A fitted model's guesses for real and hypothetical materials (not calculations)

ML-r2SCAN+rVV10 run on SrSn4Se5 (Immm), (011) surface, from the bulk band edges finished: electron affinity χ = 3.6 eV
ML-r2SCAN meta-GGA run on ordered Ge₀.₅Si₀.₅O₂ (P3₁21, trigonal), (011̄1) surface plane, from the bulk band edges finished: electron affinity χ = 3.4 eV
ML-HSE06 hybrid DFT run on MgZnO2 (R-3m), (01-12) surface, from the bulk band edges finished: electron affinity χ = 1.8 eV
ML-HSE06 hybrid DFT run on AlO₆Sc₃ (R3̄, rhombohedral), (213̄4) surface plane, from the bulk band edges finished: electron affinity χ = 0.7 eV
ML-HSE06 hybrid DFT run on Ba₃Ge₂ (P4₃2₁2, tetragonal), (105) surface plane, from the bulk band edges finished: electron affinity χ = 1.6 eV
ML-HSE06 hybrid DFT run on Ge₂Na₃P₃Sn (Cm, monoclinic), (010) surface plane, from the bulk band edges finished: electron affinity χ = 2.6 eV
ML-HSE06 hybrid DFT run on F₅K₂Sc (Pnma, orthorhombic), (100) surface plane, from the bulk band edges finished: electron affinity χ = -0.5 eV
ML-r2SCAN+rVV10 run on CFNSeSn (Pnma, orthorhombic), (011) surface plane, from the bulk band edges finished: electron affinity χ = 2.9 eV
ML-HSE06 hybrid DFT run on Mg₂OSb₂Sr₂ (P6₃/mmc, hexagonal), (101̄1) surface plane, from the bulk band edges finished: electron affinity χ = 2.0 eV
ML-r2SCAN meta-GGA run on Na₃O₂Pb₂S₆Sc₃ (P1̄, triclinic), (112) surface plane, from the bulk band edges finished: electron affinity χ = 2.9 eV
ML-r2SCAN meta-GGA run on Sc2MgS4 (Pnma), (110) surface, from the bulk band edges finished: electron affinity χ = 4.3 eV
ML-r2SCAN meta-GGA run on As₃Ca₂O₁₅Rb₉Zn (R3m, rhombohedral), (112̄0) surface plane, from the bulk band edges finished: electron affinity χ = 0.3 eV